Machine-learning estimates, not calculations

## LiBr(100) with a SrO2(001) overlayer
ML-r2SCAN+rVV10 results
work of separation: 0.3 J/m²

## CaZn2As2(10-11) with an AlB2-type YSi2(10-10) overlayer
ML-r2SCAN+rVV10 results
remark: this method failed a lab check: work of separation
work of separation: 0.8 J/m²

## P-421c Pd4Se(100) on Pm-3m HoMg(110)
ML-r2SCAN+rVV10 results
work of separation: 4 J/m²

## BeAl2O4(010) with a ZrRu(110) overlayer
ML-r2SCAN+rVV10 results
remark: this method failed a lab check: work of separation
work of separation: 2 J/m²

## BaPd(111) with a Ti5Te4(100) overlayer
ML-r2SCAN+rVV10 results
work of separation: 0.8 J/m²

## LaSb(100) with a Pd3S(110) overlayer
ML-r2SCAN+rVV10 results
work of separation: 2.1 J/m²

## LaN(100) with a TaSb2(001) overlayer
ML-r2SCAN+rVV10 results
remark: this method failed a lab check: work of separation
work of separation: 2 J/m²

## YScO3(110) with a Ba3P2O8(0001) overlayer
ML-r2SCAN+rVV10 results
work of separation: 1.2 J/m²

## WSe2(0001) with a V3B4(112) overlayer
ML-r2SCAN+rVV10 results
remark: this method failed a lab check: work of separation
work of separation: 0.6 J/m²

## KBr(100) with a Ni3C(10-14) overlayer
ML-r2SCAN+rVV10 results
remark: this method failed a lab check: work of separation
work of separation: 0.8 J/m²

## Nb2AlC(0001) with a ZrTe2(0001) overlayer
ML-r2SCAN+rVV10 results
work of separation: 1.9 J/m²

## Ru2Si(100) with a ScRh3(110) overlayer
ML-r2SCAN+rVV10 results
work of separation: 5 J/m²